# Machine-learning estimates for known or invented materials (not first-principles results)

Nb5V5Pt6(11-20) in P-6m2, hexagonal; ML-r²SCAN; ΔE_ads(OH) at the r²SCAN level: -2.15 eV
La2CoP(100) in P21/m, monoclinic; an ML model of the study of adsorption in HSE06 (starting from r²SCAN+rVV10's structures); adsorption energy E_ads of HCOO calculated with the HSE06 hybrid functional: -3.31 eV
La3Rh(110) in Pnma, orthorhombic; ML-r²SCAN; E_ads(O) from r2SCAN: -3.48 eV
Mg4Cu3Au(001) in P4/mmm, tetragonal; ML-RPBE; RPBE ΔE_ads(*H): -0.02 eV
CeCoPdPt2(100) in P4/nmm, tetragonal; ML-RPBE; RPBE ΔE_ads(*H): -0.49 eV
Co3Pd(0001) in P63/mmc, hexagonal; ML-RPBE; DFT-RPBE CO adsorption energy: -1.22 eV
Sc15SbPd6Rh in Ama2, (010) surface; ML-r²SCAN; ΔE_ads(NH3) at the r²SCAN level: -1.27 eV
CoB(112) in P42/nmc, tetragonal; an ML model of the study of adsorption in HSE06+D4 (starting from r²SCAN's structures); HSE06+D4 adsorption energy of hydrogen: -0.55 eV
Al5NiPd3Rh3(001) in P-1, triclinic; ML-r²SCAN; ΔE_ads(OOH) at the r²SCAN level: 3.42 eV
Zn2SnAs2Se(112) in I-4m2, tetragonal; ML-RPBE; RPBE ΔE_ads(*H): 0.06 eV
ordered Mg0.25Zn0.75Te(001) in I-42m, tetragonal; an ML model of the study of adsorption in HSE06+D4 (starting from r²SCAN+rVV10's structures); HSE06-D4 adsorption energy of NH3: -0.95 eV
Sc2Ni21Ge6(201) in P4/mmm, tetragonal; ML-RPBE; DFT-RPBE OH adsorption energy: -0.79 eV